Rough figures, taken from calculations and perturbed at random

compound  case  theory  remark  transition level ε(−/2−) measured from the VBM [eV]
monoclinic hafnium oxide  C_O–C_O complex  approximate HSE06  a level of C_O–C_O may be missing  4.05